We used a machine-learned model to estimate what the named method would give for every value below; these are not calculations or measurements. Some random noise has been added.

We consider Ge-site Bi paired with Ge-site Li in zinc-blende SiGe (an ordered alloy), for which the estimated HSE06 binding energy (positive if they attract) (between neutral defects) is 2.2 eV.
Q: What is the estimated HSE06 E<sub>b</sub> (isolated defects minus complex) for neutral defects for Fe on Si's site next to Pt on Ge's site in zinc-blende SiGe (F-43m, an ordered alloy)? A: about 0.58 eV.
For Be on Ge's site next to interstitial Na in diamond-cubic Ge (Fd-3m), estimated HSE06 gives the binding energy Eb for neutral pair from neutral constituents (positive if bound) as 1.5 eV.
In estimated HSE06, the attachment energy (one extra neutral interstitial joining a neutral cluster, positive if bound) associated with one nitrogen atom in an interstitial position added to a vacancy with three Se on neighbouring lattice sites in germanium (Ge) is 1.7 eV.
For the cumulative binding energy for the vacancy-dopant cluster SnBe2V in diamond-cubic Ge (remark: all defects neutral), the estimated HSE06 value is 2.0 eV.
The estimated HSE06 number for the binding energy (positive if they attract) (between neutral defects) of an iron interstitial defect complexed with a substitutional zirconium atom in Si-I is 1.4 eV.
The estimated HSE06 data give the binding energy (positive if they attract) (between neutral defects) for a substitutional niobium impurity at the germanium site next to a sulfur interstitial (Nb_Ge–S_i) in zinc blende Si0.5Ge0.5 (ordered alloy structure) as about 2.50 eV.
With exchange and correlation described by estimated HSE06, the incremental binding energy (separate cluster and interstitial minus the combined complex, all neutral) for diamond cubic Si (Fd-3m) containing the Zn_i defect attached to the vacancy-centred Ge2V cluster is 5.5 eV.
Next is the defect in diamond-cubic Ge (Fd-3m) made by adding an extra silver atom between lattice sites to the vacancy-centred SbV cluster (remark: all defects neutral), where estimated HSE06 puts the interstitial-to-cluster binding energy at 3.40 eV.
Going by estimated HSE06, the pairing energy for neutral defects (positive means attraction) for a Mn–Se defect pair ($\mathrm{Mn_{i}}$–$\mathrm{Se_{Ge}}$) in zinc blende Si$_{0.5}$Ge$_{0.5}$ (alloy in an ordered configuration) should be 0.89 eV.
What does estimated HSE06 give for the binding energy (positive if they attract) (between neutral defects) of a nearest-neighbor Al_{i}–N_{Ge} pair in α-Ge? 3.33 eV.
With estimated HSE06, the binding energy (positive if they attract) (between neutral defects) for the complex formed by zirconium in an interstitial position and an yttrium-for-germanium substitution (Zr(i)–Y(Ge)) in zincblende Si0.5Ge0.5 (F-43m, an ordered alloy) is 2.3 eV.
Going by estimated HSE06, the binding energy (positive if they attract) (between neutral defects) for Be on Si's site next to interstitial W in zinc-blende SiGe (F-43m, an ordered alloy) should be 1.9 eV.
Checked the estimated HSE06 trap binding energy (last interstitial only, all species neutral, positive if trapped) for the complex formed when an extra oxygen atom between lattice sites joins a vacancy whose nearest neighbours include one In in silicon and got 2.4 eV.
For the pairing energy for neutral pair from neutral constituents (energy cost of separating the pair) of the complex formed by the Hf interstitial and a Br substitutional in Si, estimated HSE06 yields 2.18 eV.
Using estimated HSE06, we find that the trapping energy (energy released when the neutral cluster binds one more neutral interstitial) for the complex formed when an extra niobium atom between lattice sites joins the vacancy-centred Zn3V cluster in diamond-cubic germanium is about 2.0 eV.
Modelling the Hf_Ge–B_Ge complex in diamond-cubic Ge (Fd-3m, #227) with estimated HSE06, one finds that the pairing energy (energy cost of separating the pair) for neutral pair from neutral constituents is about 0.7 eV.
